Surrogate-model predictions

## HfZrO4 [Pc], Zn replacing a Hf atom beside substitutional Ga on the Hf sublattice, an ordered alloy
estimated HSE06 results
remark: shallow levels aren't counted
position of the +1/0 level above the VBM: 0.62 eV

## monoclinic HfO2, Si on O's site next to a vacancy of O
estimated HSE06 results
binding energy (attraction positive) for Si_O(+4) + v_O(+2) → Si_O–v_O(+6): -0.51 eV

## bulk 2H-WS2, Be_i-K_i complex
surrogate HSE06 results
binding energy (Fermi level at mid-gap): -0.08 eV

## c-In2O3, extra H atom between lattice sites in the first coordination shell of the Si_In substitutional defect
estimated HSE06 results
fixed-charge binding energy (q = +2): 0.3 eV

## monoclinic ZrO2, Li interstitial and a vacancy left by a missing O atom side by side
surrogate HSE06 results
remark: shallow levels aren't counted
+3/+1 thermodynamic level (from VBM): 3.45 eV

## rutile TiO2, extra, interstitial hydrogen atom beside carbon in place of one oxygen atom
ML-estimated HSE06 results
binding energy (positive if they attract) (C_O(+6) + H_i(+1) → C_O–H_i(+7)): 0.17 eV

## α-Al2O3, Ag_Al-Ca_Al pair
ML-estimated HSE06 results
remark: shallow levels aren't counted
ε(+2/+1) measured down from the conduction band edge: 7.99 eV

## wurtzite ZnO, nearest-neighbor pair of F in place of one O atom and As replacing a Zn atom
surrogate HSE06 results
binding energy (positive if they attract) (As_Zn(+3) + F_O(+1) → As_Zn–F_O(+4)): -1.65 eV